Rough figures, taken from calculations and perturbed at random

We ran approximate r2SCAN on Cu in interstitial configuration, q = 0 in C [Fd-3m] (diamond-cubic, unpaired electrons: 1) and found that its migration enthalpy (in all three dimensions) is 0.18 eV.
We ran approximate r2SCAN on interstitially diffusing C with charge +2 in GaP [F-43m] (zinc-blende) and found that its long-range migration barrier (in all three dimensions) is 1.16 eV.
We ran approximate HSE06 on interstitial K in charge state +1 in InGaAs2 (ordered zinc-blende) and found that its hopping barrier for long-range diffusion (in all three dimensions) is 1.2 eV.
When Au interstitial in charge state +1 in crystalline InGaZnO4, with Ga and Zn ordered in rows is calculated with approximate HSE06 (remark: r2SCAN's barrier changed by +0.31 eV from the smaller supercell to the larger, so it may not be converged in the cell's size), the migration barrier (along [0 1 0]) is 1.06 eV.
When Be migration by the vacancy mechanism in ZnTe [F-43m] (zinc-blende, on Zn's site, paired with a vacancy of Zn, charge -2) is calculated with approximate r2SCAN, the migration barrier (in all three dimensions) is 1.69 eV.
We ran approximate r2SCAN on Ag_Ta–V_Ta pair in rock-salt TaC (remark: The lowest form has the vacancy as far from the guest as the definition allows, so they may repel, and be kept together only by the definition) and found that its activation energy for migration (in all three dimensions) is 4.6 eV.
We ran approximate HSE06 on interstitial K carrying total charge +1 in Y3Al5O12 (garnet) (remark: 1 of the search's elastic bands or relaxations gave no result, which could hide a lower path) and found that its migration barrier (in all three dimensions) is 1.29 eV.
We ran approximate r2SCAN on the Ni interstitial, q = 0 in BeO (wurtzite) and found that its long-range migration barrier (within the (0 0 1) plane) is 0.44 eV.
We ran approximate r2SCAN on vacancy-mediated Pt_Ni (V_Ni partner) in fluorite-type NiSi2 (remark: In r2SCAN the search met a form with two or more host atoms on other elements' sites, 3.0 eV under the path's top; The r2SCAN search in 96 sites also met a path whose top is at only about 2.9 eV) and found that its migration barrier (in all three dimensions) is 4.25 eV.
We ran approximate HSE06 on migration of interstitial Al in HfO2 [Pca21] (polar orthorhombic, charge +1) and found that its migration barrier (along [0 0 1]) is 2.32 eV.
We ran approximate r2SCAN on K_int with charge +1 in AlN (wurtzite) (remark: r2SCAN's barrier changed by +0.34 eV from the smaller supercell to the larger, so it may not be converged in the cell's size) and found that its kinetic barrier to long-range diffusion (within the (0 0 1) plane) is 1.01 eV.
We ran approximate HSE06 on interstitial C diffusion in LaAlO3 [R-3c] (rhombohedral, charge +4) and found that its energy barrier for diffusion (excluding formation) (within the (0 0 1) plane) is 1.86 eV.
We ran approximate HSE06 on Al migration by the interstitial mechanism in BN [F-43m] (zinc-blende, charge +3) and found that its long-range migration barrier (in all three dimensions) is 2.91 eV.
When vanadium migration by the interstitial mechanism in WSe2 [P63/mmc] (bulk 2H, charge +2, unpaired electrons: 3) is calculated with approximate HSE (remark: r2SCAN's barrier changed by -0.15 eV from the smaller supercell to the larger, so it may not be converged in the cell's size; In r2SCAN, at the lowest form or the saddle, the supercell's whole layers have slid past each other by 0.3 Å, which one atom in a real crystal can't cause, so the real barrier may differ), the migration barrier within the (0 0 1) plane is 1.45 eV.
When the +4 state of diffusing C interstitials in monoclinic ZrO2 is calculated with approximate r2SCAN, the rate-limiting migration barrier (along [0 0 1]) is 0.83 eV.
When Sb_i in the +3 charge state in α-quartz SiO2 is calculated with approximate r2SCAN (remark: The lowest form's or the saddle's largest moves, in the smaller cell and then in HSE06, add up to over 0.8 Å, so HSE06's value is less sure), the migration barrier (along [0 0 1]) is 0.37 eV.
We ran approximate r2SCAN on P on Si moving with a neighbouring V_Si [+1] in SiC (3C) (remark: In r2SCAN the search met a form with two or more host atoms on other elements' sites, 3.4 eV under the path's top; The program warned of excitonic_instability at the lowest form or on the highest hop, so an electronic state may not be the lowest; At the highest saddle the closed shell isn't the lowest electronic state; If the spin changes on the way, to 2 unpaired electrons, the barrier in r2SCAN could be as low as 5.68 eV; If the spin changes on the way, to 2 unpaired electrons, the barrier in HSE06 could be as low as 6.40 eV) and found that its migration energy (in all three dimensions) is 6.39 eV.
When interstitially diffusing Sn in charge state 0 in CaF2 [Fm-3m] (fluorite-type) is calculated with approximate r2SCAN (remark: r2SCAN's barrier changed by -0.34 eV from the smaller supercell to the larger, so it may not be converged in the cell's size), the energy barrier for diffusion (excluding formation) (in all three dimensions) is 1.54 eV.
We ran approximate r2SCAN on interstitial P diffusion in In2O3 [Ia-3] (bixbyite, charge +5) (remark: r2SCAN's barrier changed by -0.57 eV from the smaller supercell to the larger, so it may not be converged in the cell's size) and found that its migration energy (in all three dimensions) is 2.39 eV.
We ran approximate r2SCAN on Ta(i) with charge +5 in GeO2 [P3121] (α-quartz) (remark: r2SCAN's barrier changed by +0.38 eV from the smaller supercell to the larger, so it may not be converged in the cell's size) and found that its kinetic barrier to long-range diffusion (in all three dimensions) is 1.88 eV.
We ran approximate r2SCAN on the interstitial Fe atom in charge state +1 in Si3N4 (β-phase, unpaired electrons: 3) and found that its kinetic barrier to long-range diffusion (along [0 0 1]) is 0.39 eV.
When interstitial Ag diffusion in ZnS [F-43m] (zinc-blende, charge +1) is calculated with approximate HSE06, the migration barrier (in all three dimensions) is 0.3 eV.
We ran approximate r2SCAN on Ga in interstitial configuration [+3] in ZnO [P63mc] (wurtzite) (remark: In r2SCAN a form with the displaced host atom further from the guest, or the host further rearranged, lies up to 0.3 eV below the lowest compact form) and found that its activation energy for migration (within the (0 0 1) plane) is 1.36 eV.
When the Mo_Ni–V_Ni complex in NiSi [Pnma] (orthorhombic) is calculated with approximate r2SCAN, the migration barrier (along [0 1 0]) is 2.67 eV.